# Surrogate-model predictions for possibly hypothetical materials (not first-principles results)

Hf3Mg6Ga12NiPt (P4mm); ML-r²SCAN; interband contribution to ε2 at 3 eV 19.0
SrLa2Se4 (I-42d); ML-r2SCAN+rVV10 shifted to the HSE06 gap; ideal solar cell efficiency for a 0.5 μm thick absorber with direct absorption only 6.5 %
Nb-Co-Mo-Pd compound Nb₂CoMo₈Pd₇ (Pmm2); ML-r²SCAN; absolute spin polarisation at the Fermi level 0.5 %
Y2Ag5Zn5 (Pmmm); ML-r²SCAN; minimum plasma frequency 4.63 eV
ScSbTe₂S (R3m), at T = 300 K; ML-r2SCAN+rVV10; Cv-weighted anharmonic phonon linewidth as % of frequency 2.95
Mg₄Ge₂InPo (P-6m2); ML-r²SCAN; interband contribution to ε2 at 2 eV 18.2
CaZn₄S₅ (calcium zinc sulfide) (P3m1); ML-r²SCAN; F_vib including zero-point energy at 1000 K -355 meV/atom
Ba-Cu-Au compound Ba₂CuAu₂ (Immm); ML-r²SCAN; interband contribution to ε2 at 3 eV 6.15